Machine-learning estimates, not calculations

formula & case & functional & binding energy (attraction positive) for Nb_Hf(-1) + Si_Hf(0) → Nb_Hf–Si_Hf(-1) [eV] \\
\hline
polar orthorhombic HfO2 & first-neighbour pair formed by substitutional Si on the Hf site and one Nb atom in place of a host Hf atom & estimated HSE06 & 0.1 \\